Crystal & Space group & Theory & ρ × λ (worst axis) [×10⁻¹⁶ Ω m²] \\
\hline
Ga2NbRu3 & No. 164 & ML-r²SCAN & 19.8 \\
Al4Co2Ge2MgY & No. 1 & ML-r²SCAN & 40.2 \\
Pd3Pt2Si & Cmmm & ML-r²SCAN & 13.3 \\
B2GdRh3 & No. 191 & ML-r²SCAN & 25.4 \\